Estimates, from a fitted model

Columns: ML-estimated bulk modulus B [GPa]; ML-estimated thermal conductivity [W/(m K)]
AgYGe: 93 2.44
SrMn: 23.6 3.57
MgMn2S4: 64 2.54
BiNiO2Br: 54 1.78
Fe2B3: 246 34.3
Sm2EuO4: 115 2.36
SmMn6Zn5.19Ge0.81: 89 6.1
SbTeCl: 26.3 1.17
LaMn0.37Ga0.63O3: 161 2.95
Mg0.8Co0.2FeBO4: 169 6.5
YSrGe4N7: 149 4.39
Ce6As: 26.9 2.66
IMg: 25.5 12.1
NAlB14 (Imma, orthorhombic): 201 22.3
Zr2Tb2O7: 170 1.95
CdRb2F4: 39.4 1.74